formula & space group & system & functional & remark & charge-state transition level (+/0) referenced to the VBM [eV] \\
\hline
α-Li2O & - & substitutional hydrogen on the oxygen site (HO) & ML-r²SCAN with HSE06 band edges & further charges may be stable & 3.76 \\
SiSb2 & Pbam & Te on Sb's site & ML-r²SCAN+rVV10 with HSE06 band edges & further charges may be stable & 0.78 \\